A fitted model's guesses for materials that may not exist (not simulated directly).

We ran ML-DFT-r2SCAN on the (113) face of monoclinic HfV$_2$Pd$_8$ intermetallic (#12) and found that its vacuum work function is 4.65 eV. We ran ML-r²SCAN+rVV10 on monolayer ZrSe3 on Mg(10-10) and found that its unrelaxed W$_{sep}$ is 1.61 J/m2. We ran ML-r²SCAN with HSE06 band edges on the point defect $\mathrm{Sm_{Ba}}$ in monoclinic BaZn$_2$P$_2$O$_8$ (#14) (in the growth that favours it most) (remark: further charges may be stable) and found that its defect formation energy at mid-gap is 0.51 eV. When Sr2GaSbO6 (Fm-3m) is calculated with ML-DFT-r2SCAN, the ΔH$_f$ is -2.47 eV per atom.